Machine-learning estimates, not calculations

Q: What does estimated hybrid DFT (HSE06) give for Li at an interstitial site complexed with an O substitutional on As in cubic GaAs (remark: shallow levels aren't counted)?
A: The trap level Et − Ev (2+/0) is 0.46 eV.

Task: estimate the estimated hybrid DFT (HSE06) result for a Ga substitutional on N complexed with an Al substitutional on Si in sinoite (Si2N2O) (remark: shallow levels aren't counted).
Answer: trap level Et − Ev (0/1-) 3.15 eV

Task: estimate the ML-predicted hybrid DFT (HSE06) result for a Sr substitutional on Al complexed with a Na substitutional on Al in rhombohedral LaAlO3 (R-3c) (remark: shallow levels aren't counted).
Answer: trap level Et − Ev (1-/3-) 1.26 eV

Q: What does ML-predicted hybrid DFT (HSE06) give for a Sn substitutional on C complexed with a Si antisite on the C site in 4H-SiC (P63mc)?
A: The binding energy for Si_{C}[0] + Sn_{C}[0] ⇌ (Si_{C}-Sn_{C})[0] (positive means attraction) is -0.16 eV.

Task: estimate the ML-hybrid DFT (HSE06) result for a Ta substitutional on Zr complexed with a P substitutional on O in baddeleyite (ZrO2).
Answer: binding energy for P_{O}[3+] + Ta_{Zr}[1+] ⇌ (P_{O}-Ta_{Zr})[4+] (positive means attraction) -0.27 eV

Task: estimate the ML-hybrid DFT (HSE06) result for interstitial H next to interstitial Na in α-quartz SiO2 (P3221).
Answer: binding energy for EF = Ev + Eg/2 (positive means attraction) -0.71 eV

Task: estimate the estimated hybrid DFT (HSE06) result for Ba_{i} migration in TiO2 (I41/amd) (anatase, +2 charge state).
Answer: migration barrier 1.15 eV

Task: estimate the surrogate hybrid DFT (HSE06) result for a Ti substitutional on Hf complexed with a Re substitutional on Zr in HfZrO4 (Pc) (ordered alloy structure) (remark: shallow levels aren't counted).
Answer: trap level Et − Ev (3-/4-) 5.35 eV

Q: What does ML-estimated DFT (r2SCAN) give for C_{i} migration in In2O3 (Ia-3) (bixbyite, +4 charge state)?
A: The migration barrier is 1.7 eV.

Q: What does ML-hybrid DFT (HSE06) give for the Hf self-interstitial complexed with a B substitutional on Hf in monoclinic HfO2 (P21/c) (remark: shallow levels aren't counted)?
A: The trap level Et − Ev (2-/3-) is 5.66 eV.

Q: What does surrogate hybrid DFT (HSE06) give for F at an interstitial site complexed with Be at an interstitial site in diamond cubic Si?
A: The binding energy for Be_{i}[0] + F_{i}[1+] ⇌ (Be_{i}-F_{i})[1+] (positive means attraction) is 1.23 eV.

Task: estimate the estimated hybrid DFT (HSE06) result for Sn on Ga's site next to interstitial Be in wurtzite GaN (P63mc).
Answer: binding energy for Sn_{Ga}[1+] + Be_{i}[2+] + 2 e⁻ ⇌ (Sn_{Ga}-Be_{i})[1+] (positive means attraction) 0.06 eV

Q: What does estimated hybrid DFT (HSE06) give for Cl on O's site next to Ga on Mg's site in MgO (Fm-3m) (remark: shallow levels aren't counted)?
A: The trap level Et − Ev (2+/0) is 5.01 eV.

Q: What does ML-estimated hybrid DFT (HSE06) give for a Zr substitutional on W complexed with a Re substitutional on W in 2H-WSe2 (P63/mmc)?
A: The binding energy for Re_{W}[1+] + Zr_{W}[2-] ⇌ (Re_{W}-Zr_{W})[1-] (positive means attraction) is 0.87 eV.

Q: What does ML-estimated DFT (r2SCAN) give for I_{i} migration in HfSiO4 (I41/amd) (zircon-type, +1 charge state)?
A: The migration barrier is 0.43 eV.

Task: estimate the surrogate hybrid DFT (HSE06) result for a Nb substitutional on Sn complexed with an Al substitutional on Sn in α-SnO (P4/nmm).
Answer: binding energy for neutral defects (positive means attraction) 0.58 eV